ML-DFT-r2SCAN gives a CoNi/a-ZrO₂ stack, with 4.5 O/nm² at the interface (remark: a learned potential made the glass) a work of separation with slabs frozen at the interface geometry of 2.67 J/m2. ML-r2SCAN+rVV10 with HSE06 band edges gives the Al(110) (Fm-3m)/Gd₂Sn₂O₇(110) (Fd-3m) contact (remark: this method failed a lab check; 4f levels left out) an n-type SBH of 0.85 eV. ML-DFT-r2SCAN gives a tetragonal Nb₂Ga(110) slab (space group P4₂/mnm) a r²SCAN adsorption energy of H₂O of -1.08 eV. ML-DFT-r2SCAN gives an isolated Zn solute atom in tetragonal Sc (space group I4₁/amd) a solution energy relative to the elemental solute of -0.47 eV. ML-PBEsol+U, on the structure from r2SCAN+U predicts that monoclinic V₂CrWS₄O₃ (space group Cc) has a high-frequency relative permittivity of 13.0. ML-r2SCAN+rVV10 predicts that C8H5F3OS (space group P21/c) has an electron band mass of 4.9 m_e. ML-r2SCAN+rVV10 predicts that Bi2Ge4Se7 (space group Cmc21) (remark: without LO-TO splitting) has a maximum zone-center phonon frequency (no LO-TO splitting) of 214 cm-1. ML-r2SCAN+rVV10 gives amorphous B₀.₄₅Y₀.₃₆Al₀.₁₉O₁.₅ (remark: a learned potential made the glass) a formation energy per atom of -3.21 eV/atom.